According to ML-r2SCAN meta-GGA, MgAuBi [F-43m] has a ρ(300 K) of 21.5 μΩ-cm.
At the ML-r2SCAN+U level, a (20-1)-oriented Ni29Ir2O32 surface [C2/m] shows an ionization potential (IP) of 4.27 eV.